Estimates from a network trained on simulations for possibly hypothetical materials

Calculations on orthorhombic InCo₂TbC (Cmcm) with ML-r2SCAN yield a C11 of 200 GPa. Calculations on tetragonal Zn₂Y₃Rb₂F₁₅ (P4₂nm) with ML-r2SCAN yield a C11 of 104 GPa. Calculations on tetragonal Cu₅Fe₃Ti₆S₁₅ (P4̄n2) with ML-r2SCAN yield a C11 of 133 GPa. Calculations on Sr2SiTe2S2 (P21/m) with ML-r2SCAN+rVV10 yield a C11 of 62 GPa. With ML-r2SCAN, we obtain for orthorhombic PdRu₅Sr₆ (Immm) a C11 of 95 GPa. Calculations on Na3Ag3Au2O4 (R-3m) with ML-r2SCAN yield a C11 of 90 GPa. With ML-r2SCAN+rVV10, we obtain for monoclinic Sr₂GeSe₄ (P2₁) a C11 of 59 GPa. Calculations on hexagonal Ni₃Cu₃HfTb (P6₃/mmc) with ML-r2SCAN yield a C11 of 233 GPa. Calculations on tetragonal Ru₂PtTi (P4/mmm) with ML-r2SCAN yield a C11 of 386 GPa. With ML-r2SCAN, we obtain for rhombohedral Au₆CaGe (R3̄m) a C11 of 119 GPa. With ML-r2SCAN, we obtain for Y2RhAl4Ge2 (I4/mmm) a C11 of 193 GPa. With ML-r2SCAN+rVV10, we obtain for monoclinic BiLa₄Sb₂S (P2/m) a C11 of 106 GPa.